Surrogate-model predictions

Q: What does ML-estimated r2SCAN+rVV10 give for Nb$_4$O$_5$ (100) on top of Cu$_3$VSe$_4$ (110) (remark: this method failed a lab check: work of separation)?
A: The separation work is 1.6 J m-2.

Q: What does ML-estimated r2SCAN+rVV10 give for Au (100) on top of ScPtSb (110) (remark: this method failed a lab check: work of separation)?
A: The separation work is 2.3 J m-2.

Q: What does ML-estimated r2SCAN+rVV10 give for RuAl(110) on LaGaO3(100) (orthorhombic perovskite structure) (remark: this method failed a lab check: a work of adhesion's change between two substrates)?
A: The ideal work of separation (W$_{sep}$) is 2.3 J m-2.

Q: What does ML-estimated r2SCAN+rVV10 give for Fm-3m NaBr(100) on I-42d CuInTe2(001)?
A: The separation work is 0.1 J m-2.

Task: estimate the ML-estimated r2SCAN+rVV10 result for Ta$_2$Se (001) on top of YCu$_5$ (0001).
Answer: separation work 1.3 J m-2

Q: What does ML-estimated r2SCAN+rVV10 give for ZrRu (100) on top of Ni$_3$P (101)?
A: The separation work is 4.3 J m-2.

Task: estimate the ML-estimated r2SCAN+rVV10 result for Pnma LaYO3(001) on P4/nmm AgLaOS(102).
Answer: separation work 1 J m-2

Q: What does ML-estimated r2SCAN+rVV10 give for Al (111) on top of Sr$_2$SnS$_4$ (100) (remark: this method failed a lab check: work of separation)?
A: The separation work is 0.5 J m-2.

Q: What does ML-estimated r2SCAN+rVV10 give for Na (100) on top of BaAgSb (0001) (remark: this method failed a lab check: work of separation)?
A: The separation work is 0.6 J m-2.

Q: What does ML-estimated r2SCAN+rVV10 give for AlB$_2$ (10$\bar{1}$1) on top of NbAs$_2$ (20$\bar{1}$)?
A: The separation work is 2 J m-2.

Task: estimate the ML-estimated r2SCAN+rVV10 result for P63/mmc ZrNi3(10-10) on I4/mcm Hf2Ge(211).
Answer: separation work 4.2 J m-2

Task: estimate the ML-estimated r2SCAN+rVV10 result for Hf$_5$Te$_4$ (100) on top of Nb (110).
Answer: separation work 1.8 J m-2

Task: estimate the ML-estimated r2SCAN+rVV10 result for ScAl$_3$ (110) on top of KDyS$_2$ (10$\bar{1}$4) (remark: this method failed a lab check: work of separation).
Answer: separation work 1 J m-2

Q: What does ML-estimated r2SCAN+rVV10 give for K$_2$O (111) on top of hexagonal CdSe (11$\bar{2}$0)?
A: The separation work is 0.3 J m-2.

Task: estimate the ML-estimated r2SCAN+rVV10 result for Ta$_2$B (101) on top of PdGe (011).
Answer: separation work 3.7 J m-2

Task: estimate the ML-estimated r2SCAN+rVV10 result for Ru (10$\bar{1}$0) on top of Nb$_5$Se$_4$ (100).
Answer: separation work 2.6 J m-2